- BiGaCr2S6 [Pca21]: ML-r2SCAN+rVV10 predicted E_g 1.4 eV
- Hf3InB4Bi [P3m1], (01-13) surface: ML-r2SCAN electron work function 4.0 eV